A fitted model's guesses for materials that may not exist.

We ran ML-DFT (r2SCAN) on cubic Y4Rh7Sn6 [Im-3m] and found that its CIE L* is 78.7. We ran ML-DFT (r2SCAN) on Mg3AuSn2 [Immm] and found that its CIE L* is 83.8. We ran ML-DFT (r2SCAN) on Al3As2 [P4/m] and found that its CIE L* is 71.6. When Ta6Mn5Ni [Cmmm] is calculated with ML-DFT (r2SCAN), the CIE L* is 80.1. We ran ML-DFT (r2SCAN) on Na3Ir3Al2 [Immm] and found that its CIE L* is 76.6. When hexagonal La6AsSe3S2 [P6/mmm] is calculated with ML-r²SCAN+rVV10, the CIE L* is 45.6. We ran ML-DFT (r2SCAN) on rhombohedral Hf12Zr18Nb2Ga3Ge5 [R-3] and found that its CIE L* is 79.0. We ran ML-DFT (r2SCAN) on tetragonal Y2NiGa8 [P4/mmm] and found that its CIE L* is 84.9. We ran ML-DFT (r2SCAN) on HfNi3Mo3P8 [Immm] and found that its CIE L* is 75.6. We ran ML-DFT (r2SCAN) on monoclinic PaNi2BiIrAu [Pm] and found that its CIE L* is 78.4. When trigonal Ba2CaLaGe4Pt4 [P-3m1] is calculated with ML-r²SCAN+rVV10, the CIE L* is 74.3. We ran ML-DFT (r2SCAN) on LaRh3Co2 [P6/mmm] and found that its CIE L* is 83.5. When tetragonal Sr2CoNiN [P4/mmm] is calculated with ML-DFT (r2SCAN), the CIE L* is 73.3. We ran ML-DFT (r2SCAN) on K2IrPt [P-3m1] and found that its CIE L* is 67.4. When orthorhombic LaAu2F [Pnma] is calculated with ML-DFT (r2SCAN), the CIE L* is 72.8. When orthorhombic La2AlSi3 [Imm2] is calculated with ML-DFT (r2SCAN), the CIE L* is 75.4. We ran ML-DFT (r2SCAN) on orthorhombic ordered Zr0.25Ti0.75 [Pmm2] and found that its CIE L* is 82.9. When Mg2Ga3Al3 [Pmmm] is calculated with ML-DFT (r2SCAN), the CIE L* is 94.7. We ran ML-DFT (r2SCAN) on rhombohedral Zr2BP [R-3m] and found that its CIE L* is 71.7. When orthorhombic Y4AuSe3 [Cmmm] is calculated with ML-r²SCAN+rVV10, the CIE L* is 67.2. When trigonal ordered Sr0.5Ca0.5PdSb [P-3m1] is calculated with ML-DFT (r2SCAN), the CIE L* is 67.3. When Sr4MgCo3O12 [Im-3m] is calculated with ML-DFT (r2SCAN), the CIE L* is 62.8. We ran ML-DFT (r2SCAN) on Y2RhGe3 [Pmm2] and found that its CIE L* is 77.3. When tetragonal Y4Zn3Zr [P4/mmm] is calculated with ML-DFT (r2SCAN), the CIE L* is 75.5. When trigonal CaLaPd6B [P31m] is calculated with ML-DFT (r2SCAN), the CIE L* is 77.2. We ran ML-DFT (r2SCAN) on orthorhombic Ba3V2In3Ni3Ag6 [Imm2] and found that its CIE L* is 79.3. When SrHg8Mg4 [I4/mmm] is calculated with ML-DFT (r2SCAN), the CIE L* is 90.2. We ran ML-DFT (r2SCAN) on rhombohedral Rh3Pd3Al [R-3m] and found that its CIE L* is 86.6. We ran ML-DFT (r2SCAN) on hexagonal Ba2Ca4Sn3Rh6 [P-6m2] and found that its CIE L* is 76.6. We ran ML-r²SCAN+rVV10 on tetragonal Sr2Au2Ga [P4/mbm] and found that its CIE L* is 79.9. When ZrTi3N3 [R3m] is calculated with ML-DFT (r2SCAN), the CIE L* is 79.4. We ran ML-DFT (r2SCAN) on Pd7Ge2Bi [I4/mmm] and found that its CIE L* is 79.7.